Output of a DFT surrogate for real and hypothetical materials (not simulated directly).

1. barium platinum oxide BaPtO₄ (I4₁/a), absolute temperature 300 K: ML-r²SCAN lattice thermal conductivity κ_pure of isotopically pure material 2.26 W/(m·K)
2. sodium strontium iodide NaSr₂I₅ (Cmcm), temperature: 300: ML-r²SCAN direction-averaged phonon thermal conductivity of the isotopically pure crystal at 300 K from the Boltzmann transport equation with r2SCAN 0.51 W/(m·K)
3. Au₄Cd₃S₁₀Se₃ (Cc), temperature: 300: ML-r2SCAN+rVV10 direction-averaged phonon thermal conductivity of the isotopically pure crystal at 300 K from the Boltzmann transport equation with r2SCAN 0.63 W/(m·K)
4. RbAuO2 (Cmcm), at 300 K: ML-r²SCAN lattice thermal conductivity κ_pure of isotopically pure material 4.7 W/(m·K)